Machine-learning estimates for possibly hypothetical materials (not simulated directly):

When P-6m2 WC(11-20) on Pmc21 ScAlN2(100) [wurtzite (11-20)] is calculated with ML-r2SCAN+rVV10 with HSE06 band edges (remark: this method failed a lab check), the electron barrier height is 1.58 eV.